- LiZnGaSe3 (101) (Cm): ML-r2SCAN+rVV10 surface energy per unit area 0.6 J m-2
- EuTi6PRu2C5 (001) (P4/nmm): ML-DFT-r2SCAN work function φ 2.5 eV